Surrogate-model predictions for possibly hypothetical materials.

Compound & Theory & n-type SBH [eV] \\
\hline
Ni(111) on Ti-ended CaTiO3(010) (orthorhombic perovskite structure) & ML-r²SCAN+rVV10 with HSE06 band edges & 0.57 \\
Pt(111) on KCl(001) (rock salt structure) & ML-r²SCAN+rVV10 with HSE06 band edges & 3.73 \\
CuZn(110) on ZnO(10−10) (wurtzite structure) & ML-r²SCAN+rVV10 with HSE06 band edges & 0.30 \\
Rh(001) on BaWO4(001) (scheelite structure) & ML-r²SCAN+rVV10 with HSE06 band edges & 2.35 \\
Pb(001)/paratellurite-structured TeO$_2$(100) interface & ML-r²SCAN+rVV10 with HSE06 band edges & 1.57 \\
Pt(001)/cubic perovskite-structured KTaO$_3$(110) interface & ML-r²SCAN+rVV10 with HSE06 band edges & 0.33 \\
Ni(111) on NaCl(001) (rock salt structure) & ML-r²SCAN+rVV10 with HSE06 band edges & 2.73 \\
Rh(001) on K-ended KMgF3(001) (cubic perovskite structure) & ML-r²SCAN+rVV10 with HSE06 band edges & 5.71 \\
CuZn(110) on KBr(110) (rock salt structure) & ML-r²SCAN+rVV10 with HSE06 band edges & 2.64 \\
Cu(111)/fluorite-structured ThO$_2$(111) interface & ML-r²SCAN+rVV10 with HSE06 band edges & 2.56 \\
Co(0001)/fluorite-structured SrF$_2$(111) interface & ML-r²SCAN+rVV10 with HSE06 band edges & 3.45 \\
V(110)/fluorite-structured BaF$_2$(111) interface & ML-r²SCAN+rVV10 with HSE06 band edges & 2.14 \\